Estimates, from a fitted model

For each compound: ML-estimated Poisson ratio; ML-estimated atomic volume [Å³]; ML-estimated hardness [GPa]; ML-estimated formation energy [eV/atom]; ML-estimated linear thermal expansion coefficient [10⁻⁶/K]
Cs3LiSe2O8 = 0.28, 19.35, 1.5, -1.7, 34.7
Sc2YbMg3Sn = 0.23, 24.2, 2.8, -0.38, 15.8
BiOBr0.9I0.1 = 0.29, 21.3, 1.3, -1.2, 22.1
BaPt6 intermetallic = 0.32, 18.49, 3.6, -0.36, 8.8
potassium hafnium copper telluride (KHfCuTe3) = 0.27, 28.9, 1.5, -0.9, 20.9
Sb1.2P0.8O5 = 0.28, 12.44, 6.9, -1.9, 5.6
Fe7Co4 intermetallic = 0.28, 11.72, 2.9, -0.10, 9.2
Na3LuGe2O7 = 0.29, 13.98, 4.8, -2.4, 10.7
Cmc2_1 Ti2SN2 = 0.28, 12.39, 8, -1.6, 9.8
nickel antimonide (NiSb3) = 0.29, 23.1, 4.2, -0.17, 11.8
PrCoC2 = 0.28, 13.25, 10, -0.33, 9.0
cadmium nitride (CdN3) = 0.35, 14.73, 1.8, 0.53, 20.6
Li2Lu2CO2 = 0.22, 12.18, 10, -2.2, 11.3
yttrium iron nitride (Y4Fe3N3) = 0.27, 15.46, 9, -1.1, 10.3
zirconium yttrium sulfide (Zr0.8Y0.2S1.971) = 0.26, 22.9, 3.4, -1.8, 10.6
sodium digermanate = 0.27, 13.84, 3.9, -2.0, 12.0
BaBe1.2Fe0.8S2.53O0.46 = 0.28, 19.83, 3.6, -1.6, 12.8
boron selenide = 0.25, 22.0, 3.0, -0.23, 17.3
EuV intermetallic = 0.26, 26.3, 1.1, 0.10, 18.5
Ho2Zr2O7 = 0.27, 13.05, 13, -3.8, 8.8
germanium carbide = 0.16, 11.92, 24, 0.12, 3.4
Ba0.92Ni4Sb7.88Sn4.12 = 0.27, 23.6, 5.0, -0.31, 13.4
Al0.8Co6.32Ir0.044W0.836 intermetallic = 0.29, 11.60, 4.9, -0.09, 11.0
YK(CO3)2 = 0.30, 13.15, 3.3, -2.4, 19.8